{"compound": "TlO(OH)", "space_group": "R3m", "method": "ML-r2SCAN+rVV10", "bulk modulus [GPa]": 85}
{"compound": "TaRh3/ZnTe(110)", "method": "ML-r2SCAN meta-GGA", "interfacial energy [J/m²]": 1.1}